Estimates, from a fitted model

For each compound: ML-estimated transverse sound speed [km/s]; ML-estimated thermal conductivity [W m⁻¹ K⁻¹]; ML-estimated tensile modulus [GPa]; ML-estimated coefficient of thermal expansion [10⁻⁶ K⁻¹]; ML-estimated fusion temperature [kelvin]
CuIrSO (P4/nmm) is 2.1, 5.8, 100, 7.2, 1460
BiCu3S4 is 1.9, 1.8, 54, 9.5, 952
Fe2NaSb2 (I4/mmm) is 1.7, 2.9, 41, 26.9, 1090
Co0.9Pd0.1 is 3.0, 79, 210, 12.7, 1628
ZnCa3PtS6 is 2.6, 1.2, 75, 15.0, 1410
LuCr0.97Co0.03Sb is 2.2, 2.6, 110, 13.5, 1685
SrCu2As1.3Sb0.7 is 2.0, 13, 67, 18.3, 1224
InO(OK) is 3.1, 5.9, 140, 13.7, 1837